Approximate values from a learned model (not first-principles results)

Q: What does ML-r2SCAN give for DyCu₂Al₅ (space group Immm, orthorhombic)?
A: The enthalpy of formation is -0.39 eV per atom.

Q: What does ML-r2SCAN give for MgAl$_{2}$O$_{7}$B$_{2}$ (space group R32)?
A: The enthalpy of formation is -2.94 eV per atom.

Task: estimate the ML-r2SCAN result for Cd$_{9}$Ga$_{4}$Te$_{11}$ (cadmium gallium telluride) (space group Cm).
Answer: enthalpy of formation -0.42 eV per atom

Q: What does ML-r2SCAN give for intermetallic Sc$_{2}$MgY$_{9}$ (space group P4/mmm)?
A: The enthalpy of formation is 0.05 eV per atom.